the Li2O (111)–Cu (001) interface was studied in ML-r2SCAN+rVV10 (remark: this method failed a lab check), where its work of separation equals 0.7 J/m².
an In3Co/SiO2 stack was studied in ML-DFT (r2SCAN) (remark: a learned potential made the glass; this method failed a lab check), where its effective work function equals 4.1 eV.
Within ML-r2SCAN+rVV10 with HSE06 band edges, F-43m YNiBi(110) on Pmn21 Ag3PS4(010) is found to have a valence offset (film less substrate) of 1.4 eV.
Within ML-hybrid DFT (HSE06), the Mg_Cu defect in CuAlO2 in R-3m, No. 166 (remark: further charges may be stable) is found to have a transition level above valence band (+1/0) of 2.6 eV.
KMg(CO3)F in P-62m, No. 189 was studied in ML-DFT (r2SCAN), where its electron effective mass equals 0.6 electron masses.
The H_i defect in GdMoO4Cl in C2/m, No. 12 (growth conditions giving the lowest defect formation energy) was studied in ML-r2SCAN with HSE06 band edges (remark: further charges may be stable), where its formation energy with Fermi level in mid gap equals 0.6 eV.
Within ML-hybrid DFT (HSE06), KCrSbO6 in P42nm, No. 102 is found to have an electronic permittivity of 4.6.
Ra3Al2N4 in Pnna, No. 52 was studied in ML-r2SCAN+rVV10, where its shear modulus equals 29 GPa.
Within ML-DFT (r2SCAN), Ba4La2Al10Ga5Pb9 in R3m is found to have a bulk modulus of 47 GPa.
GdCo2B6 in Immm, No. 71 was studied in ML-DFT (r2SCAN), where its estimated band gap equals 0.0 eV.
Within ML-HSE06 with spin–orbit coupling, the GaAs0.5625P0.4375–In0.125Ga0.875P heterointerface, (001) orientation, at the in-plane lattice constant of GaAs (remark: this method failed a lab check) is found to have a hole barrier from the first layer into the second of 0.2 eV.
Within ML-DFT (r2SCAN), the (100) surface of TiVGaSiN in Pnma is found to have a work function of 4.3 eV.
MgMnTi2O6 in R-3m, No. 166 was studied in ML-r2SCAN+U (remark: without LO-TO splitting), where its highest zone-center phonon equals 742 cm⁻¹.
Within ML-DFT (r2SCAN), LiMn2Be11BSe14 in I-42m, No. 121 is found to have an estimated band gap of 1.5 eV.
Within ML-r2SCAN+rVV10 with HSE06 band edges, the ML GaSe/VTe2 interface (remark: this method failed a lab check) is found to have an electron barrier of 1.4 eV.
Within ML-r2SCAN+D3, melt-quenched amorphous As33Si6Sb10Se51 (remark: a learned potential made the glass) is found to have a formation energy of -0.1 eV/atom.
Within ML-DFT (r2SCAN), MgCrO4 in P3121, No. 152 is found to have a shear modulus of 9 GPa.
MoW on amorphous SiO2 was studied in ML-DFT (r2SCAN) (remark: a learned potential made the glass), where its unrelaxed work of separation equals 1.9 J/m².
Within ML-r2SCAN+U+rVV10, CsAgCrCl6 in C2 is found to have a shear modulus of 6 GPa.
Y14AlNO24 in P1, No. 1 was studied in ML-hybrid DFT (HSE06), where its estimated band gap equals 3.6 eV.
Within ML-DFT (r2SCAN), a (010) slab of Pt3Au4 in C2/m, No. 12 is found to have a work function of 5.4 eV.
Within ML-DFT (r2SCAN), Ac12Mn4Al2Tl9 in Cmmm, No. 65 is found to have a formation energy of -0.4 eV per atom.
A (100) slab of ZrAs2 in Cmmm, No. 65 was studied in ML-DFT (r2SCAN), where its work function equals 4.6 eV.
Within ML-r2SCAN+D3, amorphous Al12Sb13Te75 (remark: a learned potential made the glass) is found to have a formation energy of -0.1 eV/atom.